{"formula": "BaRu₂Ge₂", "sg": "I4/mmm, tetragonal", "xc": "ML-r²SCAN", "T_vis of a 10 nm film [%]": 34.3}
{"formula": "Sc₆IrGa₅", "sg": "Cmmm, orthorhombic", "xc": "ML-r²SCAN", "T_vis of a 10 nm film [%]": 21.4}